Surrogate-model predictions

The Cu_i defect with an interstitial Mn atom as its nearest neighbour in monoclinic HfO2 (P21/c) was studied in surrogate HSE06, where its stabilization energy of the pair in Cu_i(+2) + Mn_i(+3) → Cu_i–Mn_i(+5) equals -0.94 eV.
Within surrogate HSE06, Se on O's site next to interstitial Cl in α-Al2O3 is found to have a binding energy (positive if they attract) (Se_O(+1) + Cl_i(+1) → Se_O–Cl_i(+2)) of 0.48 eV.